Surrogate-model predictions

{"compound": "germanium", "system": "B_Ge-C_i complex", "method": "ML-HSE06", "binding energy (positive if they attract) (B_Ge(-1) + C_i(+1) → B_Ge–C_i(0)) [eV]": 1.3}